V2Se displays an ML-estimated H_V of 4.38 GPa.

Note that the room-temperature ML-estimated indentation hardness of Ti0.9Hf0.1C is 27.6 gigapascals.

The ML-estimated Vickers hardness H_V of Sr2AgBr5 is 0.397 GPa.